compound	space group	theory	result
Y2RuGa3	P63/mmc	ML-r²SCAN	G-modulus 62 GPa
BaGe2	P-1	ML-r²SCANh	ΔHf -0.60 eV per atom